Rough figures, taken from calculations and perturbed at random.

We report the approximate r2SCAN (VASP, on a learned potential's structure, cutoff ev: 450, mesh ang: 32) E<sub>seg</sub> per defect for the S-doped Cu Σ9(114) grain boundary (S replacing Cu at the open site) as about 0.0 eV.
Property: p-type Schottky barrier height; system: monolayer HfS2 on ZrSiS (remark: this method failed a lab check: a barrier's change between two contacts, against spectra); approximate r2SCAN+rVV10 with HSE06 band edges value: 2.0 eV.
The short answer is that the approximate r2SCAN+rVV10 work of interfacial separation for orthorhombic Ti<sub>9</sub>Se<sub>2</sub>(010) on a trigonal La<sub>2</sub>O<sub>3</sub>(0001) substrate (remark: this method failed a lab check: work of separation) is about 1.52 J/m².
The approximate hybrid DFT (HSE06) prediction for the transition level ε(0/-1) measured from the VBM of Ca on Zr's site next to N on O's site in monoclinic ZrO2 (P21/c) (remark: the host may rearrange around Ca_Zr–N_O(0); Ca_Zr–N_O(-1) has rearranged away from the named sites; the host may rearrange around Ca_Zr–N_O(-1)) is 2.61 eV.
Modelling a Ti–Cl defect pair (Ti<sub>Si</sub>–Cl<sub>C</sub>) in 4H-SiC with approximate DFT (r2SCAN), one finds that the transition level ε(+3/+2) measured from the VBM is 1.57 eV.
Evaluating the migration energy barrier E<sub>m</sub> parallel to the (0 0 1) plane for migration of the W interstitial in 4H-SiC (q=0) with approximate hybrid DFT (HSE06) gives about 2.8 eV.
For the minimum segregation energy of vanadium-doped W at 850 K, approximate DFT (r2SCAN) yields -0.20 eV.
Method: approximate r2SCAN+rVV10 with HSE06 band edges; property: conduction-band offset (ZrS<sub>3</sub> minus InSe); structure: a vertical ZrS<sub>3</sub>/InSe heterostructure of monolayers; value: -0.58 eV.
The migration barrier along [1 0 0] that approximate hybrid DFT (HSE06) assigns to migration of the Co interstitial in ordered ferroelectric HfZrO<sub>4</sub> (q=0, unpaired electrons: 1) is about 1.79 eV.
We consider V<sub>N</sub>-mediated S<sub>N</sub> diffusion in GaN (q=+2) (remark: The guest and the vacancy have formal charges of one sign, so they may repel, and be kept together only by the definition), for which the approximate hybrid DFT (HSE06) highest transition-state energy among solute hops is about 4.08 eV.
Result for a vacancy–La defect pair (V<sub>O</sub>–La<sub>Zr</sub>) in zircon (ZrSiO<sub>4</sub>), approximate hybrid DFT (HSE06) level, E<sub>b</sub> for La<sub>Zr</sub><sup>-1</sup> + V<sub>O</sub><sup>+2</sup> → (La<sub>Zr</sub>-V<sub>O</sub>)<sup>+1</sup> (energy cost of separating the pair): 1.36 eV.
Modelling migration of the Cl interstitial in rutile SnO<sub>2</sub> (q=-1) with approximate hybrid DFT (HSE06), one finds that the migration barrier along [0 0 1] is 0.07 eV.
The entry for Te-doped Ag at 800 K records the approximate DFT (r2SCAN) minimum segregation energy as about -0.4 eV.
